Learned estimates of DFT results for possibly hypothetical materials:

ML-r²SCAN with hybrid band edges run on amorphous N0.7Si0.3O2.35 on 4H-SiC (remark: a learned potential made the glass; this method failed a lab check) finished: electron barrier = 2.3 eV
ML-r²SCAN with hybrid band edges run on Tb2O3 on top of InGaAs2 (remark: a learned potential made the glass; this method failed a lab check; 4f levels left out) finished: electron barrier = 2.4 eV
ML-r²SCAN with hybrid band edges run on Ge0.6Ti0.4O2 on top of 3C-SiC (remark: a learned potential made the glass; this method failed a lab check) finished: electron barrier = 1.3 eV
ML-r²SCAN with hybrid band edges run on amorphous Sc0.6Ca0.4O1.46Si0.16 on monolayer WSe2 (remark: a learned potential made the glass; this method failed a lab check) finished: electron barrier = 2.7 eV